NaCl(100) [Fm-3m] on a GaSe(0001) [P63/mmc] substrate by ML-r2SCAN+rVV10 with HSE06 band edges => hole barrier from NaCl into GaSe -2.2 eV